# Estimates from a network trained on simulations for known or invented materials (not first-principles results)

With ML-DFT-r2SCAN, we obtain for Ni2P4Zr9 [P4/mbm] an interband imaginary permittivity ε″ at 0.5 eV of 74. Calculations on RhZr4 [Imma] with ML-DFT-r2SCAN yield a plasmonic quality factor −ε1/ε2 at 633 nm of 0.20. With ML-DFT-r2SCAN, we obtain for CdSeTeZn [P3m1] (absolute temperature 300 K) a percentage share of four-phonon interactions in the scattering of heat-conducting phonons of 22.2. Calculations on CaPdTeO6 [P312] with ML-DFT-r2SCAN yield a linear pressure coefficient of Eg of 16 meV/GPa. With ML-DFT-r2SCAN, we obtain for Al4La2PdZn3 [P-4m2] a Poisson's ratio of 0.272. With ML-r2SCAN with spin–orbit coupling, we obtain for Na(NH3)2I [C2/c] a SOC-induced conduction-band spin splitting of 0.0 meV. With ML-r2SCAN+U, we obtain for CuSi2O5 [P2/m] an inverse volume compressibility of 37 GPa. Calculations on HRb3Te [Pm-3m] with ML-r2SCAN+rVV10 shifted to the HSE06 gap yield a direct optical absorption onset E_onset at 1 μm⁻¹ of 3.57 eV. Calculations on NiPd2Ge4 [C2/m] with ML-DFT-r2SCAN yield a R(650 nm) of 61.5 %. With ML-r2SCAN and HSE06, we obtain for Cu2O7TaV [Cm] a max. longitudinal piezo coefficient d of 6.4 pC/N. Calculations on LaCuAu11 [C2/m] with ML-DFT-r2SCAN yield an interband imaginary permittivity ε″ at 2 eV of 12.7. Calculations on FrRbAg2Po2 [P-3m1] with ML-r2SCAN+rVV10 yield a density of states at the Fermi level with spin-orbit coupling of 0.0059 per eV per atom. With ML-r2SCAN+U shifted to the HSE06 gap, we obtain for In2O5V [Pna2_1] a direct optical absorption onset E_onset at 10 μm⁻¹ of 3.08 eV. Calculations on C8H5SeO2 [P-1] with ML-r2SCAN with spin–orbit coupling yield a r2SCAN+SOC band gap of 2.34 eV. Calculations on Li(NH3)2NH2 [C2221] with ML-r2SCAN+rVV10 yield a longitudinal acoustic velocity of 5.40 km s⁻¹. With ML-DFT-r2SCAN, we obtain for Ga2In3La2 [C2/m] an average interband ε₂ between 800 and 2500 nm of 42.6. With ML-r2SCAN with HSE06 band edges, we obtain for sulfur incorporated on the nitrogen sublattice (S_N) in N3Sr2Ta [C2/c] (remark: further charges may be stable) a charge-state transition level (+/0) under the CBM of 1.00 eV. With ML-r2SCAN+rVV10 with HSE06 band edges, we obtain for a selenium self-interstitial (Se_i) in As3BiSe6 [R-3m] (in the growth limit that most favours this defect) (remark: further charges may be stable) a defect formation energy at the valence band maximum (q = 0) of 1.50 eV. With ML-r2SCAN+U shifted to the HSE06 gap, we obtain for AgCo3Ga2O12Sc2Sr [P2_1/c] a photovoltaic efficiency limit of a 0.5 μm film from direct optical transitions of 5.5 %. With ML-r2SCAN+U and PBEsol+U, we obtain for Fe3(OH)9·H2O [R3] a ΣI_IR of 26734 km/mol. Calculations on Fe3Ru4Ta [P-6m2] with ML-DFT-r2SCAN yield a largest principal value of ωp of 3.83 eV. With ML-DFT-r2SCAN, we obtain for CaSnP2 [P-4m2] (at 300 K) a lattice component of thermal conductivity (κl) of 5.7 W/m-K. Calculations on Mo0.4Nb0.39Ti0.21 glass with ML-DFT-r2SCAN (remark: a learned potential made the glass) yield an avg. bond length of 2.946 Å. With ML-DFT-r2SCAN, we obtain for the neutral nitrogen vacancy (V_N) in AlMo3N5 [Pmm2] a vacancy-induced change in total magnetic moment of 0.046 Bohr magnetons. Calculations on HfIr3Mg2 [Cmmm] with ML-DFT-r2SCAN yield a second-order elastic constant C33 of 285 GPa. Calculations on Gd2O4SiTe [Pbcm] with ML-r2SCAN shifted to the HSE06 gap yield a predicted absorption onset relative to the band gap of 0.098 eV. Calculations on Ag4Ca5RuScSi3 [R-3m] with ML-DFT-r2SCAN yield an average elastic wave velocity vm of 2.84 km s⁻¹. With ML-r2SCAN+U, we obtain for GaO5Sr2Y [Cc] an average elastic wave velocity vm of 3.56 km s⁻¹. Calculations on La2AuAsN [P42/mcm] with ML-DFT-r2SCAN yield a ratio of absorption cross-section to particle volume for a small sphere suspended in water at wavelengths of 400 to 700 nm of 11.5 μm²/μm³. With ML-DFT-r2SCAN, we obtain for Ti2Zr2Ir3 [R-3m] an interband imaginary permittivity ε″ at 5 eV of 15.7. With ML-DFT-r2SCAN, we obtain for Tb6Pu6Al3NiGe [C2/m] a DOS(EF) of 0.88 per eV per atom. With ML-DFT-r2SCAN, we obtain for In3Mo2Zn9 [P-3m1] a Poisson's ratio of 0.285.